Rh (111) bonded to X1 oxyorthosilicate-type La2SiO5 (100) by ML-r2SCAN+rVV10 with HSE06 band edges -> electron barrier 3.17 eV
Ni (111) bonded to fluorite-type PbF2 (111) by ML-r2SCAN+rVV10 with HSE06 band edges -> electron barrier 2.38 eV
Ag (111) bonded to BN (0001) (layered boron nitride type) by ML-r2SCAN+rVV10 with HSE06 band edges -> electron barrier 2.97 eV
Li (110) bonded to rutile-type SnO2 (110) by ML-r2SCAN+rVV10 with HSE06 band edges -> electron barrier -0.63 eV
RuAl (110) bonded to orthorhombic perovskite-type NaTaO3 (001) by ML-r2SCAN+rVV10 with HSE06 band edges -> electron barrier 0.34 eV
Na (110) bonded to orthorhombic perovskite-type SrHfO3 (001) by ML-r2SCAN+rVV10 with HSE06 band edges -> electron barrier 1.10 eV
Hf (0001) bonded to rock salt-type BaO (001) by ML-r2SCAN+rVV10 with HSE06 band edges -> electron barrier -0.07 eV
Ru (0001) bonded to fluorite-type CdF2 (111) by ML-r2SCAN+rVV10 with HSE06 band edges -> electron barrier 0.63 eV
Rh (001) bonded to zinc blende-type BAs (110) by ML-r2SCAN+rVV10 with HSE06 band edges -> electron barrier 1.60 eV
Sr (001) bonded to wolframite-type MgWO4 (010) by ML-r2SCAN+rVV10 with HSE06 band edges -> electron barrier 0.35 eV
Na(110) on Li2O(111) (antifluorite structure) by ML-r2SCAN+rVV10 with HSE06 band edges -> electron barrier 3.81 eV
Pt3Sn(111) on Hf-ended SrHfO3(101) (orthorhombic perovskite structure) by ML-r2SCAN+rVV10 with HSE06 band edges -> electron barrier 3.24 eV
Al (111) bonded to wolframite-type InTaO4 (010) by ML-r2SCAN+rVV10 with HSE06 band edges -> electron barrier 1.09 eV
CuPd (110) bonded to wolframite-type InTaO4 (010) by ML-r2SCAN+rVV10 with HSE06 band edges -> electron barrier 2.20 eV
NiAl (110) bonded to cubic perovskite-type KTaO3 (110) by ML-r2SCAN+rVV10 with HSE06 band edges -> electron barrier -0.42 eV
Au (001) bonded to rhombohedral perovskite-type LaAlO3 (10−14) by ML-r2SCAN+rVV10 with HSE06 band edges -> electron barrier 2.06 eV
Be (0001) bonded to TiO2 (101) (rutile type) by ML-r2SCAN+rVV10 with HSE06 band edges -> electron barrier 0.42 eV
Co (0001) bonded to BaO-terminated cubic perovskite-type BaSnO3 (001) by ML-r2SCAN+rVV10 with HSE06 band edges -> electron barrier -0.41 eV
CoAl(110) on AlN(10−10) (wurtzite structure) by ML-r2SCAN+rVV10 with HSE06 band edges -> electron barrier 3.07 eV
Fe (110) bonded to Zr-terminated orthorhombic perovskite-type SrZrO3 (101) by ML-r2SCAN+rVV10 with HSE06 band edges -> electron barrier 1.85 eV
Pd (111) bonded to cuprite-type Cu2O (111) by ML-r2SCAN+rVV10 with HSE06 band edges -> electron barrier 1.14 eV
Ta (110) bonded to lithiophosphate-type Li3PO4 (110) by ML-r2SCAN+rVV10 with HSE06 band edges -> electron barrier 3.61 eV
Ni (111) bonded to Ga2O3 (0001) (corundum type) by ML-r2SCAN+rVV10 with HSE06 band edges -> electron barrier 1.94 eV
Re (0001) bonded to antifluorite-type Li2O (111) by ML-r2SCAN+rVV10 with HSE06 band edges -> electron barrier 5.10 eV
Cu3Au (111) bonded to rock salt-type BaO (001) by ML-r2SCAN+rVV10 with HSE06 band edges -> electron barrier 1.80 eV
CuAu (101) bonded to zabuyelite-type Li2CO3 (001) by ML-r2SCAN+rVV10 with HSE06 band edges -> electron barrier 4.33 eV
Pb (001) bonded to B-type pentoxide-type Ta2O5 (111) by ML-r2SCAN+rVV10 with HSE06 band edges -> electron barrier 0.87 eV
Ru (0001) bonded to scheelite-type PbWO4 (001) by ML-r2SCAN+rVV10 with HSE06 band edges -> electron barrier 1.62 eV
Tl(0001) on Li2O(110) (antifluorite structure) by ML-r2SCAN+rVV10 with HSE06 band edges -> electron barrier 3.53 eV
Ni(111) on Li2SiO3(100) (lithium metasilicate structure) by ML-r2SCAN+rVV10 with HSE06 band edges -> electron barrier 3.40 eV
Ir (111) bonded to Ga2O3 (11−20) (corundum type) by ML-r2SCAN+rVV10 with HSE06 band edges -> electron barrier 1.27 eV
Ir (001) bonded to ilmenite-type MgTiO3 (10−14) by ML-r2SCAN+rVV10 with HSE06 band edges -> electron barrier 1.66 eV